orthorhombic FeMoO4 [Pbcn, #60] / ML-r²SCAN+U / frequency of the highest longitudinal optical (LO) mode at the Γ point: 851 cm⁻¹